Calculated results with some random noise added

Compound, Space group, Case, Theory, Remark, Result
monoclinic HfO2, -, La_Hf-V_O pair, approximate HSE06, -, "energy lowering upon pairing, La_Hf(-1) + v_O(+2) → La_Hf–v_O(+1) 0.93 eV"
β-Ga2O3, -, one Si atom in place of a host Ga atom and a single Al atom replacing Ga side by side, approximate HSE06, -, binding energy (positive if they attract) (between neutral defects) -0.13 eV
α-quartz SiO2, -, vacancy-mediated N_O (V_O partner) with charge -1, approximate r2SCAN, At the highest saddle the closed shell isn't the lowest electronic state, migration enthalpy (along [0 0 1]) 4.56 eV
"Hf0.5Zr0.5O2 in hafnia's polar orthorhombic form, with Hf and Zr in alternate (001) planes", -, one Mg atom in place of a host Hf atom next to Y occupying one Hf site, approximate HSE06, Mg_Hf–Y_Hf(-3) can rearrange into a lower defect; Mg_Hf–Y_Hf can rearrange into a lower defect, ε(-1/-3) − E_V 1.47 eV
α-Al2O3, -, Mg in place of one Al atom next to a Ti_Al substitution, approximate HSE06, -, pair binding energy at total charge 0 0.82 eV
bixbyite In2O3, -, Si on In's site next to Ti on In's site, approximate HSE06, -, binding energy when E_F lies at the conduction band's bottom 0.11 eV
"hafnon, HfSiO4", -, Si substituting for Hf adjacent to Ti occupying one Hf site, approximate HSE06, Si_Hf–Ti_Hf(-4) may not be converged, binding energy with the Fermi level at the conduction band's bottom -0.08 eV
rutile SnO2, -, Ga substituting for Sn paired with Zn on the Sn site, approximate HSE06, -, reaction energy gain for Ga_Sn(-1) + Zn_Sn(-2) → Ga_Sn–Zn_Sn(-3) -0.58 eV
4H-SiC, P63mc, interstitial C beside As in place of one Si atom, approximate HSE06, -, 0/-1 level below the conduction band minimum 0.83 eV
zincite (ZnO), -, Cu_Zn-Li_Zn pair, approximate HSE06, a level of Li_Zn(0) may be missing; Li_Zn probably holds its hole too weakly here, binding energy evaluated at the valence band's top 0.33 eV
c-Si, -, B atom occupying a Si site paired with a Se atom occupying a Si site, approximate HSE06, -, neutral complex dissociation energy 1.34 eV
beta-Si3N4, P63/m, Hf at a Si site next to substitutional P on the Si sublattice, approximate HSE06, -, "binding energy, neutral complex from neutral partners 0.7 eV"
diamond, -, Al on C's site next to interstitial C, approximate HSE06, -, E(0/-1) − E_VBM 3.02 eV
monoclinic ZrO2, P21/c, Ga on Zr's site next to Sr on Zr's site, approximate HSE06, the host may rearrange around Ga_Zr–Sr_Zr(-1), -1/-3 level relative to the VBM 2.06 eV
zinc-blende GaP, -, complex of an O_P substitution and O replacing a P atom, approximate HSE06, the host may rearrange around O_P–O_P(0), energy of the +2/0 transition above the valence band top 0.05 eV